Values estimated by a neural network for materials that may not exist:

SnTiCa₂O₆ (P2₁/c), Ti-on-Sn antisite (Ti_Sn); ML-r²SCAN with HSE06 band edges (remark: further charges may be stable); transition level ε(+/0) measured from the VBM: 0.79 eV
YBS3O12 (C2/c), N on O's site; ML-r²SCAN with HSE06 band edges (remark: further charges may be stable); transition level ε(+/0) measured from the VBM: 1.25 eV
ordered SnTe₀.₂₅S₀.₇₅ (Pmn2₁), F replacing S (F_S); ML-r²SCAN+rVV10 with HSE06 band edges (remark: further charges may be stable); transition level ε(+/0) measured from the VBM: 0.75 eV
PbGeO4 (P21), interstitial O; ML-HSE06 (remark: further charges may be stable); transition level ε(+/0) measured from the VBM: 1.11 eV
Tm₃B₅O₁₂ (Pmna), C replacing O (C_O); ML-HSE06 (remark: further charges may be stable; 4f levels left out); transition level ε(+/0) measured from the VBM: 2.58 eV
V₂PaRbO₇ (P4/mmm), H interstitial defect (Hᵢ); ML-HSE06 (remark: further charges may be stable); transition level ε(+/0) measured from the VBM: 1.42 eV
kesterite SnMgCu₂Se₄, Mn replacing Cu (Mn_Cu); ML-HSE06 (remark: further charges may be stable); transition level ε(+/0) measured from the VBM: 1.00 eV
Ba₃S₂O₉ (R3̄c), O vacancy (V_O); ML-r²SCAN with HSE06 band edges (remark: further charges may be stable); transition level ε(+/0) measured from the VBM: 1.88 eV
V₂O₅ (Pmmn), Mo replacing vanadium (Mo_V); ML-r²SCAN+rVV10 with HSE06 band edges (remark: further charges may be stable); transition level ε(+/0) measured from the VBM: 2.60 eV
tetragonal chalcocite (Cu₂S), N replacing S (N_S); ML-r²SCAN with HSE06 band edges (remark: further charges may be stable); transition level ε(+/0) measured from the VBM: 0.16 eV
BiNa₃O₃ (I4̄3m), Bi-on-Na antisite (Bi_Na); ML-r²SCAN with HSE06 band edges (remark: further charges may be stable); transition level ε(+/0) measured from the VBM: 2.23 eV
PuCaN₂ (R3̄m), Ca interstitial (Caᵢ); ML-r²SCAN with HSE06 band edges (remark: further charges may be stable); transition level ε(+/0) measured from the VBM: 1.21 eV
ordered Sr₀.₅Ca₀.₅Se (P6₃/mmc), Br replacing Se (Br_Se); ML-r²SCAN with HSE06 band edges (remark: further charges may be stable); transition level ε(+/0) measured from the VBM: 2.94 eV
Ba₂Ge (Pnma), Li interstitial defect (Liᵢ); ML-HSE06 (remark: further charges may be stable); transition level ε(+/0) measured from the VBM: 0.28 eV
ZnSr₂O₃ (Pnma), Nd replacing Sr (Nd_Sr); ML-HSE06 (remark: further charges may be stable; 4f levels left out); transition level ε(+/0) measured from the VBM: 4.32 eV
Lu₂O₂Te (P3̄m1), Lu interstitial (Luᵢ); ML-r²SCAN with HSE06 band edges (remark: further charges may be stable); transition level ε(+/0) measured from the VBM: 1.28 eV
ZrCa₂O₄ (Pbam), Nb replacing Zr (Nb_Zr); ML-DD-RSH-CAM (remark: further charges may be stable); transition level ε(+/0) measured from the VBM: 4.64 eV
Al₂Se₃ (Cc), Si replacing Al (Si_Al); ML-DD-RSH-CAM (remark: further charges may be stable); transition level ε(+/0) measured from the VBM: 2.13 eV
IrSi3As3 (Pmn21), P on Si's site; ML-r²SCAN+rVV10 with HSE06 band edges (remark: further charges may be stable); transition level ε(+/0) measured from the VBM: 1.31 eV
SiO₂ (I4̄2d), N replacing O (N_O); ML-r²SCAN with HSE06 band edges (remark: further charges may be stable); transition level ε(+/0) measured from the VBM: 1.21 eV
Cu₄SiP₈ (I4₁/a), S replacing P (S_P); ML-r²SCAN with HSE06 band edges (remark: further charges may be stable); transition level ε(+/0) measured from the VBM: 1.36 eV
cubic antiperovskite Na₃OI, O vacancy (V_O); ML-HSE06 (remark: further charges may be stable); transition level ε(+/0) measured from the VBM: 2.75 eV
Mg2CdTeSe2 (P21/m), Cd on Mg's site; ML-r²SCAN+rVV10 with HSE06 band edges (remark: further charges may be stable); transition level ε(+/0) measured from the VBM: 0.01 eV
Tb₂Si₃Au₄SeO₁₀ (P2₁), O-on-Si antisite (O_Si); ML-r²SCAN+rVV10 with HSE06 band edges (remark: further charges may be stable; 4f levels left out); transition level ε(+/0) measured from the VBM: 0.39 eV
RhB2O4F (R-3m), interstitial O; ML-r²SCAN with HSE06 band edges (remark: further charges may be stable); transition level ε(+/0) measured from the VBM: 0.75 eV
Cu₂SrO₄ (I4₁/a), H interstitial defect (Hᵢ); ML-HSE06 (remark: further charges may be stable); transition level ε(+/0) measured from the VBM: 1.61 eV
arsenopyrite (FeAsS), Br replacing S (Br_S); ML-r²SCAN with HSE06 band edges (remark: further charges may be stable); transition level ε(+/0) measured from the VBM: 0.71 eV
BiO3 (P21/m), N on O's site; ML-r²SCAN+rVV10 with HSE06 band edges (remark: further charges may be stable); transition level ε(+/0) measured from the VBM: 1.20 eV
Zr₂Sr₅N₆ (C2/c), Sr interstitial (Srᵢ); ML-HSE06 (remark: further charges may be stable); transition level ε(+/0) measured from the VBM: 2.34 eV
NbAg₃S₄ (P4̄3m), Br replacing S (Br_S); ML-HSE06 (remark: further charges may be stable); transition level ε(+/0) measured from the VBM: 1.35 eV
AuK₂P (Cmcm), Ho replacing Au (Ho_Au); ML-DD-RSH-CAM (remark: further charges may be stable; 4f levels left out); transition level ε(+/0) measured from the VBM: 1.11 eV
HgSi3C3 (Pm-3n), Hg on C's site; ML-DD-RSH-CAM (remark: further charges may be stable); transition level ε(+/0) measured from the VBM: 1.10 eV